Compound	Theory	Remark	Ideal work of separation [J m⁻²]
two-layer Lu2CCl2	ML-r²SCAN+rVV10	this method failed a lab check	0.236
bilayer PdOS	ML-r²SCAN+rVV10	this method failed a lab check	0.397
two-layer NbPtS6	ML-r²SCAN+rVV10	this method failed a lab check	0.317
two-layer Sb4Te3S3	ML-r²SCAN+rVV10	this method failed a lab check	0.301